Estimates, from a fitted model

Table. ML-estimated fundamental band gap [eV].
Cd<sub>0.1</sub>Ca<sub>0.9</sub>O: 5.7
SrLa<sub>2</sub>SeS<sub>3</sub>: 2.7
Sn<sub>0.38</sub>Ge<sub>0.62</sub>Se: 1.0
PtAs<sub>4</sub>: 0.42
Ni<sub>0.03</sub>Cd<sub>0.97</sub>S: 2.5
NbO0.89N0.9I0.1: 1.8
Sr<sub>2</sub>ZnS<sub>2</sub>Ni<sub>2</sub>Se<sub>2</sub>: 0.9
RbCu<sub>0.8</sub>Au<sub>0.2</sub>I<sub>3</sub>: 1.1
Zn0.93Cu0.07O: 3.0
ZnCo2S4: 1.0
BaMgTe<sub>2</sub>: 2.6
Cu<sub>6</sub>H<sub>2</sub>ONBr<sub>2</sub>Cl<sub>3</sub>: 2.6
Cs<sub>3</sub>Sb<sub>1.34</sub>Bi<sub>0.66</sub>Cl<sub>9</sub>: 2.8
HoCr0.8Fe0.2O3 (space group Pnma): 2.4
RbSn<sub>2</sub>InO<sub>6</sub>: 3.4
EuAg<sub>2</sub>GeO<sub>4</sub>: 2.1
SrSi<sub>0.4</sub>C<sub>0.6</sub>O<sub>3</sub>: 6.7
SrNa<sub>1.92</sub>Li<sub>0.08</sub>GeO<sub>4</sub>: 4.9
Pr<sub>3</sub>BiO<sub>7</sub>: 2.5
Zn<sub>0.9</sub>Ga<sub>0.05</sub>P<sub>0.1</sub>S<sub>0.95</sub>: 3.0
CsTl<sub>5</sub>Te<sub>3</sub>: 0.64
AlInWO6: 3.7
Ho<sub>2</sub>MgMnO<sub>6</sub>: 2.5
Tl<sub>2</sub>KCl<sub>2.97</sub>I<sub>0.03</sub>: 3.7
Ag<sub>2</sub>CdSiSe<sub>4</sub>: 2.0
NaCeTe<sub>4</sub>Sn: 1.0
K6LiYbHg3O8: 2.9
KSbTe2: 0.50
Tl0.83In0.8Sn0.17Se2: 1.7
KSnRbS<sub>3</sub>: 2.8
Pr<sub>4</sub>Ge<sub>3</sub>S<sub>6</sub>O<sub>6</sub>: 3.5
cubic Ce<sub>0.16</sub>In<sub>0.84</sub>As<sub>0.76</sub>Sb<sub>0.24</sub> (space group F-43m): 0.35